ML-hybrid DFT (HSE06) gives a substitutional lithium impurity at the mercury site (Li_Hg) in Hg3Al2Se6 (#146) (remark: further charges may be stable) a transition level above valence band (0/-1) of 0.22 eV.
ML-hybrid DFT (HSE06) gives a substitutional niobium impurity at the hafnium site (Nb_Hf) in HfSiO4 (#88) (remark: further charges may be stable) a transition level above valence band (0/-1) of 5.34 eV.
ML-hybrid DFT (HSE06) gives Sb on Te's site in SnTe3O8 (Ia-3) (remark: further charges may be stable) a transition level above valence band (0/-1) of 1.54 eV.
ML-hybrid DFT (HSE06) predicts that a substitutional sulfur impurity at the fluorine site (S_F) in BaTiF6 (#166) (remark: further charges may be stable) has a transition level above valence band (0/-1) of 4.59 eV.
ML-r²SCAN with HSE06 band edges gives barium on the boron site (Ba_B) in BaB2ZnO5 (#140) (remark: further charges may be stable) a transition level above valence band (0/-1) of 1.90 eV.
ML-r²SCAN with HSE06 band edges predicts that a substitutional carbon impurity at the nitrogen site (C_N) in GaAl2N3 (#9) (remark: further charges may be stable) has a transition level above valence band (0/-1) of 1.67 eV.
ML-r²SCAN with HSE06 band edges predicts that the strontium vacancy (V_Sr) in SrMg5As4 (#164) (remark: further charges may be stable) has a transition level above valence band (0/-1) of 0.00 eV.
ML-r²SCAN+rVV10 with HSE06 band edges gives the fluorine vacancy (V_F) in C21H30CuF6Sb (#146) (remark: further charges may be stable) a transition level above valence band (0/-1) of 4.24 eV.
ML-hybrid DFT (HSE06) predicts that a substitutional nitrogen impurity at the oxygen site (N_O) in Sr2GeO4 (#14) (remark: further charges may be stable) has a transition level above valence band (0/-1) of 2.81 eV.
ML-r²SCAN with HSE06 band edges predicts that a substitutional nickel impurity at the zinc site (Ni_Zn) in ZnBeSi2N4 (#82) (remark: further charges may be stable) has a transition level above valence band (0/-1) of 3.69 eV.
ML-hybrid DFT (HSE06) predicts that a substitutional nitrogen impurity at the oxygen site (N_O) in Ca2TiSnSi2O10 (#2) (remark: further charges may be stable) has a transition level above valence band (0/-1) of 2.16 eV.
ML-DD-RSH-CAM gives H vacancy in Ca7H14P2O4 (P-1) (remark: further charges may be stable) a transition level above valence band (0/-1) of 3.46 eV.
ML-r²SCAN with HSE06 band edges gives a substitutional nitrogen impurity at the oxygen site (N_O) in Mg2SiO4 (#36) (remark: further charges may be stable) a transition level above valence band (0/-1) of 2.41 eV.
ML-r²SCAN with HSE06 band edges gives a substitutional chromium impurity at the tungsten site (Cr_W) in La2W2O9 (#2) (remark: further charges may be stable) a transition level above valence band (0/-1) of 2.33 eV.
ML-r²SCAN with HSE06 band edges gives Be on K's site in KBeP3O9 (Pccn) (remark: further charges may be stable) a transition level above valence band (0/-1) of 6.11 eV.
ML-hybrid DFT (HSE06) gives sulfur on the zinc site (S_Zn) in Zn3SeS2 (#9) (remark: further charges may be stable) a transition level above valence band (0/-1) of 1.78 eV.